Estimated by a model fitted to DFT

At the ML-estimated r²SCAN+rVV10 level, Fm-3m La(110) on Pm-3n W(100) shows an ideal work of separation of 3.69 J m-2. At the ML-estimated r²SCAN+rVV10 level, the Pm$\bar{3}$m PrCd(111)/Fm$\bar{3}$m ZrC(100) interface shows an ideal work of separation of 1.77 J m-2. At the ML-estimated r²SCAN+rVV10 level, the P6/mmm ZrB$_{2}$(10$\bar{1}$1)/I$\bar{4}$2d AgAlSe$_{2}$(101) interface (remark: this method failed a lab check: work of separation) shows an ideal work of separation of 1.46 J m-2. At the ML-estimated r²SCAN+rVV10 level, the Fm$\bar{3}$m KCl(100)/I4/mmm Ca$_{4}$P$_{2}$O(110) interface shows an ideal work of separation of 0.39 J m-2. According to ML-estimated r²SCAN+rVV10, Pm-3m TbHg(111) on I4/mmm TaNi2(110) has an ideal work of separation of 3.11 J m-2. According to ML-estimated r²SCAN+rVV10, I-42d SiO2(001) on P-3m1 Pr2O2S(0001) has an ideal work of separation of 2.28 J m-2. At the ML-estimated r²SCAN+rVV10 level, Pnma Ir3Si4(100) on Pm-3m LuMg(100) shows an ideal work of separation of 4.2 J m-2. According to ML-estimated r²SCAN+rVV10, P4/mmm BaNb4O6(001) on P-3m1 Ge2As2Te5(0001) (remark: this method failed a lab check: work of separation) has an ideal work of separation of 0.72 J m-2.